These calculated values have been blurred a little, so none is exact

[approximate r2SCAN] Sc2O3, +4 state of Ge on interstitial sites, bixbyite: energy barrier for diffusion (excluding formation) (in all three dimensions) = 1.48 eV